Estimates for ideal, clean interfaces

CsCl-type HoHg(100)/tetragonal CuAu(001) junction / ML-r²SCAN+rVV10 / ideal work of separation (W_sep) 3.5 J m-2
Fm-3m YSe(100) on P63/mmc Pt2Si3(10-10) / ML-r²SCAN+rVV10 / ideal work of separation (W_sep) 1.8 J m-2
tetragonal TiH2(112)/cubic BaO(100) junction / ML-r²SCAN+rVV10 (remark: this method failed a lab check: work of separation) / ideal work of separation (W_sep) 1.4 J m-2
C49 ZrSi2(010)/β-Mo2N(100) junction / ML-r²SCAN+rVV10 / ideal work of separation (W_sep) 3.4 J m-2
rhombohedral La2GeI2(0001)/cubic GaAs(111)B junction / ML-r²SCAN+rVV10 / ideal work of separation (W_sep) 0.2 J m-2
cubic LaRu2(110)/cubic Na2Se(110) junction / ML-r²SCAN+rVV10 (remark: this method failed a lab check: work of separation) / ideal work of separation (W_sep) 1.1 J m-2
bcc W(100)/monoclinic Nb2Se(001) junction / ML-r²SCAN+rVV10 / ideal work of separation (W_sep) 2.9 J m-2
cubic RuS2(100)/cubic LiBr(100) junction / ML-r²SCAN+rVV10 / ideal work of separation (W_sep) 0.7 J m-2
α-SrTa2O6(100)/rhombohedral CaPtF6(01-12) junction / ML-r²SCAN+rVV10 / ideal work of separation (W_sep) 1 J m-2
cubic PtAl(110)/matlockite-type PbBrF(001) junction / ML-r²SCAN+rVV10 (remark: this method failed a lab check: work of separation) / ideal work of separation (W_sep) 0.6 J m-2
P21/c MoO2(010) on R-3m B13C2(0001) / ML-r²SCAN+rVV10 / ideal work of separation (W_sep) 4.1 J m-2
cubic ScPt3(100)/cubic HfRu(100) junction / ML-r²SCAN+rVV10 / ideal work of separation (W_sep) 5.7 J m-2
Fm-3m Rh(100) on F-43m CuI(100) / ML-r²SCAN+rVV10 (remark: this method failed a lab check: work of separation) / ideal work of separation (W_sep) 1.9 J m-2
P6/mmm LaGa2(0001) on Pm-3m NdZn(111) / ML-r²SCAN+rVV10 / ideal work of separation (W_sep) 2.3 J m-2
orthorhombic PtSi(100)/tetragonal WSi2(001) junction / ML-r²SCAN+rVV10 / ideal work of separation (W_sep) 3.4 J m-2
rhombohedral TlBiTe2(10-14)/cubic KBr(100) junction / ML-r²SCAN+rVV10 / ideal work of separation (W_sep) 0.4 J m-2
D0a TaNi3(010)/tetragonal La2O2Te(103) junction / ML-r²SCAN+rVV10 (remark: this method failed a lab check: work of separation) / ideal work of separation (W_sep) 2.1 J m-2
half-Heusler DyNiSb(110)/rock-salt KF(100) junction / ML-r²SCAN+rVV10 / ideal work of separation (W_sep) 0.6 J m-2
trigonal Sm2O2S(0001)/rock-salt TbN(100) junction / ML-r²SCAN+rVV10 / ideal work of separation (W_sep) 1 J m-2
tetragonal CuMnAs(100)/orthorhombic Zr3AlN(001) junction / ML-r²SCAN+rVV10 / ideal work of separation (W_sep) 2.8 J m-2
fcc Au(110)/tetragonal RuIn3(101) junction / ML-r²SCAN+rVV10 (remark: this method failed a lab check: work of separation) / ideal work of separation (W_sep) 2.6 J m-2
P63/mmc Sr(0001) on P6/mmm YGa2(10-11) / ML-r²SCAN+rVV10 / ideal work of separation (W_sep) 1.6 J m-2
tetragonal TiAlN2(001) [rock salt (100)]/CrB-type NiB(111) junction / ML-r²SCAN+rVV10 / ideal work of separation (W_sep) 2.6 J m-2
cubic ZrC(100)/trirutile ZnSb2O6(100) junction / ML-r²SCAN+rVV10 (remark: this method failed a lab check: work of separation) / ideal work of separation (W_sep) 2.2 J m-2